# Output of a DFT surrogate for real and hypothetical materials

1. V3MnMg2O8 in P213: ML-DFT (r2SCAN) compression modulus 167 GPa
2. amorphous Si–Ca–O–N (31.5 at.% Si, 5.1 at.% Ca, 53.9 at.% O and 9.5 at.% N): ML-r2SCAN+rVV10 (remark: a learned potential made the glass) Young's modulus (Y) 85 GPa
3. IrLaSi2 in Cmcm, (001) face: ML-DFT (r2SCAN) E_surf 1.3 J m⁻²
4. MgLa2GeO6 in R-3, La-site Zr (Zr_{La}): ML-hybrid DFT (HSE06) (remark: further charges may be stable) charge-state transition level (1+/0) referenced to the VBM 5.0 eV
5. BaMnTeO6 in P312: ML-DFT (r2SCAN) (remark: without LO-TO splitting) highest-frequency Γ mode without LO–TO splitting 694 cm^-1
6. Zn3Cu2O8 in C2/m: ML-r2SCANh (remark: without LO-TO splitting) highest-frequency Γ mode without LO–TO splitting 770 cm^-1
7. Ba3OS2 in P-3m1: ML-G0W0 with spin-orbit coupling estimated energy gap 3.6 eV
8. La2Ti2Si in C2/c: ML-DFT (r2SCAN) Drude plasma frequency 1.7 eV
9. SrSb2O4 in R-3m, (0001) face: ML-r2SCAN+rVV10 E_vac − E_VBM 5.4 eV
10. HgMgTe2 in P-4m2, Te on Hg's site: ML-DD-RSH-CAM (remark: further charges may be stable) charge-state transition level (1+/0) referenced to the VBM 0.6 eV
11. Mg3Ca3B4N8 in Pnnm: ML-DFT (r2SCAN) estimated energy gap 3.0 eV
12. InTl2NaF6 in Fm-3m, (110) face: ML-DFT (r2SCAN) E_surf 0.4 J m⁻²
13. amorphous La–Zr–O (25.1 at.% La, 12.4 at.% Zr and 62.5 at.% O): ML-r2SCAN+rVV10 (remark: a learned potential made the glass) density 6.0 g/cc
14. amorphous Hf–Te–O (27 at.% Hf, 6.3 at.% Te and 66.7 at.% O): ML-DFT (r2SCAN) (remark: a learned potential made the glass) static relative permittivity 18
15. Fe4Mn4Cl2O15 in Aem2, (010) face: ML-DFT (r2SCAN) E_vac − E_VBM 6.5 eV
16. VO2F·H2O in P21: ML-DFT (r2SCAN) static dielectric constant κ 11
17. amorphous Fe71B23Mo6: ML-DFT (r2SCAN) (remark: a learned potential made the glass; the modulus is about 15% above a fully relaxed glass's) Young's modulus (Y) 183 GPa
18. Hf2PoSe3O3 in Pmn21, (110) face: ML-r2SCAN+rVV10 E_surf 0.7 J m⁻²
19. YbGa4P12 in Im-3: ML-DFT (r2SCAN) elastic shear modulus 51 GPa
20. NbTi4C3N2 in Immm: ML-DFT (r2SCAN) Drude plasma frequency 5.7 eV
21. ordered Sn0.125Ge0.875Te in R3m, H interstitial (H_{i}): an ML model of the study of a defect (r2SCAN+rVV10, against HSE06's band edges) (remark: further charges may be stable) defect formation energy for a midgap Fermi level, minimized over the allowed atomic chemical potentials 1.6 eV
22. Au2CaO4 in I41/a, Ca-site Li (Li_{Ca}): ML-hybrid DFT (HSE06) (remark: further charges may be stable) charge-state transition level (0/1-) referenced to the VBM 0.5 eV
23. amorphous CuLa (atomic ratio Cu:La = 66:34): ML-DFT (r2SCAN) (remark: a learned potential made the glass) E_form -0.1 eV atom⁻¹
24. AgY6Se5 in Cmmm: ML-DFT (r2SCAN) compression modulus 76 GPa
25. Zn9Pd2La3 in Imm2: ML-DFT (r2SCAN) compression modulus 77 GPa
26. LiCeSO4F in P-1: ML-r2SCAN+U electron effective mass 41 m_e
27. C28H37N3O9 in P1: ML-r2SCAN+U ΔH_f -0.3 eV atom⁻¹
28. Re2Li6O8TeSe in P21: ML-HSEsol estimated energy gap 2.7 eV
29. Ge10Si3O26 in P42/mnm: ML-DFT (r2SCAN) ΔH_f -2.1 eV atom⁻¹
30. amorphous Si–B–Al–Zr–O (15.7 at.% Si, 13.5 at.% B, 5.1 at.% Al, 2.2 at.% Zr and 63.6 at.% O): ML-r2SCAN+rVV10 (remark: a learned potential made the glass) E_form -2.9 eV atom⁻¹
31. Be5Te4Se in Imm2: ML-r2SCAN+rVV10 elastic shear modulus 46 GPa
32. W2Hg2Cd2BaS9 in Fd-3m: ML-r2SCAN+rVV10 electron effective mass 1.2 m_e